# Machine-learning estimates for known or invented materials

FrKHgBr4 (I4mm) | ML-DFT (r2SCAN) | hole effective mass: 1.04 m0
monoclinic C<sub>16</sub>H<sub>15</sub>NOSe (P2<sub>1</sub>) | ML-r2SCAN+rVV10 | hole effective mass: 8.0 m0
BaPtH3 (C2/c, #15) | ML-r2SCAN+rVV10 | hole effective mass: 1.28 m0
orthorhombic Rb<sub>8</sub>SrCeCu<sub>10</sub>O<sub>12</sub> (Pmn2<sub>1</sub>) | ML-DFT (r2SCAN) | hole effective mass: 13.3 m0
orthorhombic cesium zinc indium phosphide (CsZnIn<sub>2</sub>P<sub>3</sub>) (Ama2) | ML-r2SCAN+rVV10 | hole effective mass: 0.55 m0
monoclinic rubidium gold bromide (RbAuBr<sub>3</sub>) (C2/m) | ML-r2SCAN+rVV10 | hole effective mass: 0.271 m0
NaZr2TiF11 (C2/m) | ML-r2SCAN+U | hole effective mass: 11.7 m0
monoclinic F<sub>2</sub>CoO<sub>5</sub> (C2/c) | ML-r2SCAN+U | hole effective mass: 7.4 m0